Surrogate-model predictions

Formula & Theory & Remark & Result \\
\hline
η′-Cu₆Sn₅(100)/tetragonal AgLaOS(102) & ML-estimated r²SCAN+rVV10 & this method failed a lab check: work of separation & separation work 1.02 J m⁻² \\
α-Pt₂Si(101)/tetragonal MnF₂(100) & ML-estimated r²SCAN+rVV10 & this method failed a lab check: work of separation & separation work 0.43 J m⁻² \\
Im-3m W(111) on R-3m SrUO4(01-12) & ML-estimated r²SCAN+rVV10 & this method failed a lab check: work of separation & separation work 2.44 J m⁻² \\
rhombohedral Pd₂₀Te₇(011̄2)/cubic Pd₃Sn(100) & ML-estimated r²SCAN+rVV10 & - & separation work 2.79 J m⁻² \\
trigonal TiTe₂(0001)/fcc Pd(111) & ML-estimated r²SCAN+rVV10 & - & separation work 1.68 J m⁻² \\
hexagonal Hf(101̄0)/B2 ErMg(100) & ML-estimated r²SCAN+rVV10 & - & separation work 2.62 J m⁻² \\
cubic GeTe(110)/rhombohedral Sr₂NBr(101̄4) & ML-estimated r²SCAN+rVV10 & - & separation work 0.88 J m⁻² \\
Ag(111) coating on N-terminated ε-Fe2N-type Ta₂N(0001) & ML-estimated r²SCAN+rVV10 & this method has passed no lab check, and failed one on pairs that react & ideal work of separation (W_sep) 1.34 J m⁻² \\
cubic MgS(100)/P-AuBr(001) & ML-estimated r²SCAN+rVV10 & - & separation work 0.2 J m⁻² \\
CaCu5-type YCo₅(0001)/α-W(110) & ML-estimated r²SCAN+rVV10 & - & separation work 5.04 J m⁻² \\
cubic Sc₃InN(110)/cubic GaAs(110) & ML-estimated r²SCAN+rVV10 & this method failed a lab check: work of separation & separation work 1.77 J m⁻² \\
tetragonal MnIr(101)/triclinic HfZrO₄(110) [baddeleyite (110)] & ML-estimated r²SCAN+rVV10 & this method failed a lab check: work of separation & separation work 1.73 J m⁻² \\